README: all listed values are machine-learned estimates of what the stated method would give and should not be cited as calculations or measurements. Some random noise has been added.

Within the ML-estimated HSE approximation, the interstitial trapping energy for Hf at an interstitial site attached to the vacancy-dopant cluster S2V in Ge (remark: all defects neutral) takes the value 3.3 eV.
For the complex formed by Cu at a substitutional site and a Ni interstitial (Cu$_{Si}$–Ni$_{i}$) in diamond cubic Si, the binding energy (positive if they attract) (between neutral defects) at the ML-estimated HSE level of theory is 1.9 eV.
With ML-estimated HSE, the Eb (neutral defects, positive = bound) for Ta on Si's site next to interstitial Ru in zinc-blende SiGe (F-43m, an ordered alloy) is 1.79 eV.
The ML-estimated HSE data give the binding energy E_b (isolated defects minus complex) for neutral defects for the Te_Si–S_i pair in diamond cubic elemental silicon (No. 227) as 1.28 eV.
